Values estimated by a neural network for known or invented materials.

According to ML-r2SCAN, a neutral missing N atom (VN) in CrTi2N3 (#12) (N-rich) has a formation energy of 2.25 eV. According to ML-r2SCAN, a neutral missing O atom (VO) in Ge4SeO3 (#2) (O-rich) has a formation energy of 3.73 eV.